formula & method & remark & electron Schottky barrier [eV] \\
\hline
single-layer HfSe$_2$ in contact with Ta(100) & ML-r²SCAN+rVV10 with HSE06 band edges & this method failed a lab check & 0.4 \\